Compound & Space group & Method & Estimated bandgap energy [eV] \\
\hline
Pt$_{35}$SiS$_{36}$ & Pmm2, No. 25 & ML-r2SCAN+rVV10 & 0.23 \\
CoNi$_9$ & P2$_1$, No. 4 & ML-r²SCAN & 0.00 \\